According to ML-r2SCAN+U, ScMn<sub>2</sub>Co<sub>2</sub>Cu<sub>3</sub>SbO<sub>12</sub> (P-1, #2) has a hole effective mass m<sub>h</sub>* of 3.7 m0. According to ML-r²SCAN, Pr<sub>3</sub>PO<sub>3</sub> (C2/m, #12) has a hole effective mass m<sub>h</sub>* of 0.60 m0. According to ML-r²SCAN, La4O3F4 (Pmm2) has a hole effective mass m<sub>h</sub>* of 1.36 m0. At the ML-r2SCAN+U+rVV10 level, PbSnIn<sub>2</sub>I<sub>6</sub> (R3, #146) shows a hole effective mass m<sub>h</sub>* of 0.97 m0. At the ML-r2SCAN+rVV10, without spin-orbit coupling, averaged at 300 K, over all directions level, LaSc3Nb2Bi2O14 (Cmcm) shows a direction-averaged hole mass of 2.66 m0. At the ML-r²SCAN level, SrZrGe<sub>2</sub>O<sub>7</sub> (P-1, #2) shows a hole effective mass m<sub>h</sub>* of 5.7 m0. According to ML-r²SCAN, Ca7Cd(O2)8 (C2/m) has a hole effective mass m<sub>h</sub>* of 3.6 m0. According to ML-r2SCAN+rVV10, Cu2RuCl7 (P-1) has a hole effective mass m<sub>h</sub>* of 5.9 m0. At the ML-r2SCAN+rVV10 level, C<sub>8</sub>H<sub>8</sub>F<sub>4</sub>I<sub>2</sub>N<sub>2</sub> (P2<sub>1</sub>/c, #14) shows a hole effective mass m<sub>h</sub>* of 5.1 m0. At the ML-r²SCAN level, Sr<sub>3</sub>TbAl<sub>6</sub>NO<sub>16</sub> (P3m1, #156) shows a hole effective mass m<sub>h</sub>* of 4.6 m0. According to ML-r²SCAN, K2US4 (I4/mmm, No. 139) has a hole effective mass m<sub>h</sub>* of 1.00 m0. At the ML-r2SCAN+U level, ZrVO<sub>3</sub> (C2/c, #15) shows a hole effective mass m<sub>h</sub>* of 13.1 m0. At the ML-r2SCAN+rVV10 level, K<sub>3</sub>BSe<sub>3</sub> (P2<sub>1</sub>/c, #14) shows a hole effective mass m<sub>h</sub>* of 3.3 m0. At the ML-r²SCAN level, Ba<sub>7</sub>SiNiAg<sub>16</sub>Ge<sub>7</sub>S<sub>32</sub> (Pc, #7) shows a hole effective mass m<sub>h</sub>* of 2.18 m0. According to ML-r²SCAN, AgZn2GaS4 (I-42m) has a hole effective mass m<sub>h</sub>* of 1.04 m0. At the ML-r²SCAN level, LiCoPtS<sub>4</sub> (P-42<sub>1</sub>c, #114) shows a hole effective mass m<sub>h</sub>* of 2.79 m0.